Estimates, from a fitted model

Table. ML-estimated volume per atom [Å³].
La2AgBr5: 30.4
PrFe3(CrO3)4 [No. 152]: 10.27
TiVHO4: 9.87
Rb2Ca2Be3F12: 14.21
NaCa3N: 29.4
Na4MnSe4Sb2F24: 15.25
HfSn2.55Ge0.45S8: 22.8
K2Pb3S3O10: 16.69
Sc2Si3SnO10: 12.36
Mn4B6SeO12: 10.01
NaCs6SbF4: 32.8
MnRb2C2O4: 17.11
Li3HoCl6: 21.5
Sr3V3S10Cl: 22.8
Na2Ti2CuO6: 12.09
Cs2WBr4.38O1.62: 31.7